LaCa2N2 (Immm, #71), neutral N-site vacancy (V_N), N-rich regime
functional: ML-r2SCAN
E_f: 3.3 eV